crystal	functional	remark	density [g/cm³]
amorphous Ge33P8Se59	ML-r²SCAN+rVV10	a learned potential made the glass	4.21
amorphous Bi82As18 oxide	ML-r²SCAN+rVV10	a learned potential made the glass	7.82
amorphous Ge39Te35S26	ML-r²SCAN+rVV10	a learned potential made the glass	4.54
non-crystalline Bi0.52Pb0.33La0.15O1.335	ML-r²SCAN+rVV10	a learned potential made the glass	7.84
non-crystalline hafnium boron silicon oxynitride (B/(Hf+B+Si) = 0.17, Si/(Hf+B+Si) = 0.11, N/(N+O) = 0.22)	ML-r²SCAN+rVV10	a learned potential made the glass	7.98
non-crystalline Ge0.44Sb0.09Se0.47	ML-r²SCAN+rVV10	a learned potential made the glass	4.91
amorphous Si52Hf40Sc8 oxide	ML-r²SCAN+rVV10	a learned potential made the glass	5.04
amorphous Pb51Si22Al19Ba8 oxide	ML-r²SCAN+rVV10	a learned potential made the glass	6.20
a-Ni0.75Hf0.14P0.11	ML-DFT-r2SCAN	a learned potential made the glass	10.06
amorphous Sn64Ge20Zn10Mo6 oxide	ML-r²SCAN+rVV10	a learned potential made the glass	6.02
non-crystalline P0.38Sr0.32Nb0.3O2.02	ML-r²SCAN+rVV10	a learned potential made the glass	3.92
amorphous Ti60Fe40 oxide	ML-r²SCAN+rVV10	a learned potential made the glass	4.33